Machine-learning estimates, not calculations

Crystal	Method	Remark	Work of separation [J/m²]
Fd-3m LaRh2(100) on I4/mmm In(101)	ML-predicted r2SCAN+rVV10	-	2.7
P63/mmc V2GaC(0001) on Pm-3m RbAu(110)	ML-predicted r2SCAN+rVV10	this method failed a lab check: work of separation	1.64
trigonal Si3N4(10-10)/cubic GaN(110) interface	ML-predicted r2SCAN+rVV10	-	2.52
I4/m Nb5Te4(100) on P4132 Nb3Al2C(100)	ML-predicted r2SCAN+rVV10	-	1.63
Ca(111) in contact with Pb-terminated PbTiO3(100)	ML-predicted r2SCAN+rVV10	this method failed a lab check: a work of adhesion's change between two substrates	0.97
rhombohedral InSe(0001)/Ca2GeO4(100) interface	ML-predicted r2SCAN+rVV10	-	0.35
Nb3Pt(100)/rhombohedral LaAlO3(11-20) interface	ML-predicted r2SCAN+rVV10	this method failed a lab check: work of separation	2.08
Fd-3m Pd13Te3(111) on Fd-3m LaRu2(111)	ML-predicted r2SCAN+rVV10	-	3.71
NbTe2(10-1)/KI(100) interface	ML-predicted r2SCAN+rVV10	this method failed a lab check: work of separation	0.21
Rh(110)/PtIn2(110) interface	ML-predicted r2SCAN+rVV10	-	3.45
P21/c MoO2(010) on Pm-3m Pd3Sn(100)	ML-predicted r2SCAN+rVV10	-	1.35
rhombohedral LaAlO3(0001)/SrTiN2(001) interface	ML-predicted r2SCAN+rVV10	-	0.87
Os(0001) on Mo-ended MoB2(0001) (rhombohedral MoB2 structure)	ML-predicted r2SCAN+rVV10	this method has passed no lab check, and failed one on pairs that react	5.66
Fm-3m NbN(100) on Im-3m Mo(111)	ML-predicted r2SCAN+rVV10	-	3.06
P42/mnm MoO2(101) on I4/mcm CuAl2(211)	ML-predicted r2SCAN+rVV10	-	2.21
P63/mmc Pr(0001) on P3221 SiO2(10-10)	ML-predicted r2SCAN+rVV10	this method failed a lab check: work of separation	3.07